Properties predicted by machine learning for known or invented materials (not simulated directly)

amorphous Ta94W6 oxide by ML-r2SCAN meta-GGA (remark: a learned potential made the glass) → static dielectric constant 19.1
niobium lead oxide glass (Nb0.62Pb0.38O1.93) by ML-r2SCAN meta-GGA (remark: a learned potential made the glass) → static dielectric constant 24.1
aluminum lanthanum oxynitride glass (La/(Al+La) = 0.25, N/(N+O) = 0.24) by ML-r2SCAN meta-GGA (remark: a learned potential made the glass) → static dielectric constant 13.8
silicon tantalum aluminum oxide glass (Si0.39Ta0.37Al0.24O2.065) by ML-r2SCAN meta-GGA (remark: a learned potential made the glass) → static dielectric constant 7.9
magnesium boron oxide glass (Mg0.64B0.36O1.18) by ML-r2SCAN meta-GGA (remark: a learned potential made the glass) → static dielectric constant 7.9
bismuth phosphorus boron silicon oxide glass (Bi0.38P0.25B0.22Si0.15O1.825) by ML-r2SCAN meta-GGA (remark: a learned potential made the glass) → static dielectric constant 12.0
amorphous Al59La26Zr15 oxide by ML-r2SCAN meta-GGA (remark: a learned potential made the glass) → static dielectric constant 15.3
Si34.2Nb2.6O39.8N23.4 glass by ML-r2SCAN meta-GGA (remark: a learned potential made the glass) → static dielectric constant 6.32
amorphous Ge41Se31Te28 by ML-r2SCAN meta-GGA (remark: a learned potential made the glass) → static dielectric constant 19.6
amorphous Ta54Co38Zr8 oxide by ML-r2SCAN meta-GGA (remark: a learned potential made the glass) → static dielectric constant 17.6
IGZO glass (In:Ga:Zn = 76:15:9) by ML-r2SCAN meta-GGA (remark: a learned potential made the glass) → static dielectric constant 15.4
silicon germanium phosphorus boron oxide glass (Si0.38Ge0.34P0.16B0.12O2.02) by ML-r2SCAN meta-GGA (remark: a learned potential made the glass) → static dielectric constant 4.65
non-crystalline ZnO-Al2O3-TiO2 (23.5 mol% Al2O3 and 8.6 mol% TiO2, balance ZnO) by ML-r2SCAN meta-GGA (remark: a learned potential made the glass) → static dielectric constant 11.5
titanium scandium bismuth niobium oxide glass (Ti0.56Sc0.19Bi0.13Nb0.12O1.9) by ML-r2SCAN meta-GGA (remark: a learned potential made the glass) → static dielectric constant 28.9
amorphous Hf43Zr28Al15Nb14 oxide by ML-r2SCAN meta-GGA (remark: a learned potential made the glass) → static dielectric constant 19.6
amorphous B53S47 oxynitride with 23% N by ML-r2SCAN meta-GGA (remark: a learned potential made the glass) → static dielectric constant 5.28